formula; symmetry; case; functional; result
CoCu₄PdO₈; Pm-3m; (211) facet; an ML model of the study of adsorption in HSE06+D4 (starting from r2SCAN's structures); CO adsorption energy (HSE06+D4) -1.37 eV
Na2LiHfSi2B6; R-3m; (0001) surface; an ML model of the study of adsorption in HSE06+D4 (starting from r2SCAN's structures); ΔE_ads of O (HSE06-D4) -0.09 eV
ZrCoCa; Pnma; (101) facet; ML-r2SCAN meta-GGA; hydrogen adsorption energy calculated with the r²SCAN functional -0.95 eV
chalcopyrite MgGeP₂; -; (110) facet; ML-RPBE; E_ads(C) from RPBE 3.39 eV
Ni₂Sb; P4/nmm; (001) facet; ML-RPBE; E_ads(H) from RPBE 0.21 eV
BaZn₂; P6/mmm; (10-11) facet; ML-RPBE; E_ads(N) from RPBE 0.02 eV
ordered Cd₀.₅Mg₀.₅Te; P-4m2; (114) facet; an ML model of the study of adsorption in HSE06 (starting from r2SCAN+rVV10's structures); HSE06 adsorption energy of CO -0.33 eV
NaAlTe₂; P31m; (0001) facet; ML-RPBE; E_ads of CO (RPBE) -0.14 eV